Approximate values from a learned model for materials that may not exist (not simulated directly)

crystal; space group; theory; remark; result
ErAu deposited on InP(100); -; ML-r2SCAN with HSE06 band edges; "this method failed a lab check; 4f levels left out"; Schottky barrier height for electrons 0.04 eV
(11-20) MnGe3Te5 surface; P3m1; ML-r2SCAN+rVV10; -; surface energy σ 0.50 J m-2